Rough figures, taken from calculations and perturbed at random

Compound & Symmetry & Case & Method & Remark & Result \\
\hline
HfZrO4 & Pc & F on O's site next to La on Hf's site, an ordered alloy & approximate HSE06 & the host may rearrange around F_O–La_Hf(+2) & (2+/+) level relative to the valence band maximum 0.54 eV \\
4H-SiC & - & P replacing Si neighboring the O interstitial & approximate HSE06 & - & (+/-) level relative to the valence band maximum 2.2 eV \\
rhombohedral perovskite LaAlO3 & - & Mg replacing Al neighboring a La vacancy & approximate HSE06 & the host may rearrange around Mg_Al–v_La(0) & (0/3-) level relative to the valence band maximum 0.86 eV \\
zinc-blende SiGe & F-43m & vacancy of Si next to a vacancy of Si, an ordered alloy & approximate HSE06 & v_Si–v_Si(+1) can rearrange into a lower defect; v_Si–v_Si(0) can rearrange into a lower defect; v_Si–v_Si can rearrange into a lower defect & (+/0) level relative to the valence band maximum -0.09 eV \\
cubic AlAs & - & Be replacing Al neighboring an As vacancy & approximate HSE06 & - & (2+/0) level relative to the valence band maximum 0.25 eV \\
α-Ge & - & substitutional Ga neighboring substitutional S & approximate HSE06 & - & (0/-) level relative to the valence band maximum 0.62 eV \\
monoclinic ZrO2 & - & C replacing O neighboring the H interstitial & approximate HSE06 & - & (-/3-) level relative to the valence band maximum 4.9 eV \\
α-GaN & - & Cd replacing Ga neighboring Zn replacing Ga & approximate HSE06 & - & (-/2-) level relative to the valence band maximum 1.33 eV \\
quartz (SiO2) & P3221, trigonal & Mg replacing Si neighboring the F interstitial & approximate HSE06 & Mg_Si–F_i(+1) can rearrange into a lower defect; the host may rearrange around Mg_Si–F_i(+1); Mg_Si–F_i(0) can rearrange into a lower defect; Mg_Si–F_i can rearrange into a lower defect & (+/0) level relative to the valence band maximum 1.5 eV \\
cubic Y2O3 & - & Y vacancy & approximate HSE06 & the host may rearrange around v_Y(+2); the host may rearrange around v_Y(+1); a lower state of v_Y(+2) may be missing & (2+/+) level relative to the valence band maximum 0.61 eV \\
HfO2 & Pca21, orthorhombic & C replacing O neighboring the H interstitial & approximate HSE06 & the host may rearrange around C_O–H_i(+7); C_O–H_i(+7) may not be converged; C_O–H_i(+5) may not be converged & (7+/5+) level relative to the valence band maximum 1.67 eV \\
beta-Ga2O3 & - & F replacing O neighboring the H interstitial & approximate HSE06 & - & (2+/0) level relative to the valence band maximum 4.18 eV \\
Si2N2O & Cmc21 & B on Si's site next to C on N's site & approximate HSE06 & B_Si–C_N(+2) has rearranged away from the named sites; the host may rearrange around B_Si–C_N(+2); B_Si–C_N can rearrange into a lower defect & (2+/0) level relative to the valence band maximum 0.56 eV \\
h-BN & P63/mmc, hexagonal & C replacing N neighboring Mg replacing B & approximate HSE06 & C_N–Mg_B(-1) has rearranged away from the named sites; C_N–Mg_B(-2) has rearranged away from the named sites & (-/2-) level relative to the valence band maximum 2.51 eV \\
θ-Al2O3 & - & Ga replacing Al neighboring Ga replacing Al & approximate HSE06 & some electrons of Ga_Al–Ga_Al(-2) may be the host's own; the host may rearrange around Ga_Al–Ga_Al(-2) & (0/2-) level relative to the valence band maximum 6.38 eV \\
C & Fd-3m, cubic & substitutional Mg neighboring substitutional O & approximate HSE06 & - & (-/2-) level relative to the valence band maximum 4.12 eV \\
InGaZnO4 & P2/m, monoclinic & W replacing In neighboring a Zn vacancy, chemically ordered alloy & approximate HSE06 & - & (2+/+) level relative to the valence band maximum 0.43 eV \\